formula & space group & case & functional & remark & result \\
\hline
tungsten(IV) selenide & P6$_{3}$/mmc, hexagonal & substitutional fluorine impurity at the selenium site, under the most favorable growth conditions for the defect & ML-r²SCAN with HSE06 band edges & further charges may be stable & formation energy with Fermi level in mid gap 1.90 eV \\
InGaAs$_{2}$(001) contacted by RhPb$_{2}$ & - & - & ML-r²SCAN with HSE06 band edges & this method failed a lab check & electron barrier 0.02 eV \\
Mg$_{2}$PSbO$_{6}$ & R3, rhombohedral & - & ML-r2SCAN meta-GGA & - & electron effective mass 1.13 electron masses \\
WMoS$_{6}$ & P$\bar{1}$, triclinic & - & ML-r²SCAN+U & - & static dielectric constant 10.1 \\
amorphous indium-tellurium-selenium (14 at.% In, 16 at.% Te and 70 at.% Se) & - & - & ML-r²SCAN with HSE06's shift & a learned potential made the glass; this method failed a lab check & predicted Tauc gap 1.00 eV \\
Zn0.625Mg0.375S0.9375Te0.0625/In0.25Ga0.75As0.625P0.375 on GaAs(001) & - & - & ML-HSE06 + SOC & this method failed a lab check & electron barrier from the first layer into the second -0.32 eV \\
Ag2ZnSiO4 & Pc & Si on Zn's site, in the growth that favours it most & ML-r²SCAN with HSE06 band edges & further charges may be stable & formation energy with Fermi level in mid gap 1.34 eV \\
a-In$_{20.6}$Te$_{12}$Mg$_{6.2}$O$_{61.2}$ & - & - & ML-r²SCAN+rVV10 & a learned potential made the glass & Young's modulus 81 GPa \\
Rb$_{3}$Yb$_{3}$As$_{2}$Pd$_{2}$O$_{14}$ & R$\bar{3}$m, rhombohedral & - & ML-HSE06 hybrid DFT & - & predicted band gap 3.10 eV \\
Al$_{3}$Sc(111)/TiO$_{2}$(110) (rutile structure) stack & - & - & ML-r²SCAN+rVV10 with HSE06 band edges & - & electron barrier 0.29 eV \\
P42/ncm AuBr(001) on P4/nmm LaSF(001), fit 2 & - & - & ML-r²SCAN+rVV10 with HSE06 band edges & - & valence offset (film less substrate) 1.03 eV \\
Ni(111) on Ta-ended TaB2(0001) (aluminium diboride structure) & - & - & ML-r²SCAN+rVV10 & this method failed a lab check & work of separation 5.60 J/m² \\
KNbO$_{3}$/KSb$_{0.25}$Ta$_{0.75}$O$_{3}$ interface, (001) orientation, at the in-plane lattice constant of K$_{0.5}$Ag$_{0.5}$Ta$_{0.75}$Sb$_{0.25}$O$_{3}$ & - & - & an ML model of a dielectric-dependent hybrid + SOC & this method failed a lab check & electron barrier from the first layer into the second 0.84 eV \\
SrSnO$_{3}$/SrHfO$_{3}$ interface, (001) orientation, at the in-plane lattice constant of GdScO$_{3}$ & - & - & an ML model of a dielectric-dependent hybrid + SOC & this method failed a lab check & electron barrier from the first layer into the second 2.11 eV \\
Al2SiO5 & P-1 & - & ML-HSE06 hybrid DFT & - & electronic permittivity 2.87 \\
GaAs/GaP$_{0.625}$As$_{0.375}$ interface, (110) orientation, at the in-plane lattice constant of AlP & - & - & ML-HSE06 + SOC & this method failed a lab check & electron barrier from the first layer into the second 0.19 eV \\
C$_{2}$H$_{5}$ClZn & Pbca, orthorhombic & - & ML-r²SCAN+rVV10 & without LO-TO splitting & highest zone-center phonon 3178 cm⁻¹ \\
In$_{0.125}$Ga$_{0.875}$As$_{0.1875}$Sb$_{0.8125}$/AlSb$_{0.75}$As$_{0.25}$ interface, (001) orientation, at the in-plane lattice constant of In$_{0.25}$Al$_{0.75}$Sb & - & - & ML-HSE06 + SOC & this method failed a lab check & hole barrier from the first layer into the second 0.46 eV \\
Ru$_{2}$TeS$_{3}$ & P2$_{1}$, monoclinic & sulfur antisite on the tellurium site, under the most favorable growth conditions for the defect & ML-r²SCAN with HSE06 band edges & further charges may be stable & formation energy with Fermi level in mid gap 0.18 eV \\
TlAlCl4 & Pnna & - & ML-HSE06 hybrid DFT & - & predicted band gap 5.68 eV \\
InAlO & P2$_{1}$/m, monoclinic & - & ML-HSE06 hybrid DFT & - & predicted band gap 0.00 eV \\
Ni(001)/NaCl(110) (rock salt structure) stack & - & - & ML-r²SCAN+rVV10 with HSE06 band edges & - & electron barrier 2.27 eV \\
Rb₂Ba₆UH₆O₇ & Pna2₁, No. 33 & - & ML-r2SCAN meta-GGA & without LO-TO splitting & highest zone-center phonon 1284 cm⁻¹ \\
VMoRh6 & P-6m2 & - & ML-r2SCAN meta-GGA & - & predicted band gap 0.00 eV \\
Fm-3m Rb2PbCl6(111) on P63/mmc WSe2(0001) & - & - & ML-r²SCAN+rVV10 & this method failed a lab check & work of separation 0.29 J/m² \\
Ni$_{2}$HfGeO$_{6}$ & R3, rhombohedral & - & ML-r2SCAN meta-GGA & - & predicted band gap 2.83 eV \\
CdSe(000$\bar{1}$) contacted by NiGa & - & - & ML-r2SCAN meta-GGA & - & interface energy 0.87 J/m² \\
BaZnGeS$_{4}$ & Fdd2, orthorhombic & - & ML-r²SCAN+rVV10 & - & bulk modulus 39.4 GPa \\
BL BiAs$_{2}$ & - & - & ML-r²SCAN+rVV10 & this method failed a lab check & work of separation 0.351 J/m² \\
RbLuO$_{2}$(10$\bar{1}$4) on a NaNO$_{3}$(11$\bar{2}$0) substrate & - & - & ML-r²SCAN+rVV10 & this method failed a lab check & work of separation 0.47 J/m² \\
triclinic dimagnesium diborate & - & substitutional titanium impurity at the boron site, under the most favorable growth conditions for the defect & ML-r²SCAN with HSE06 band edges & further charges may be stable & formation energy with Fermi level in mid gap 1.41 eV \\
Na$_{2}$Y$_{7}$ & P$\bar{3}$m1, trigonal & - & ML-r²SCAN+rVV10 & - & shear modulus 17.5 GPa \\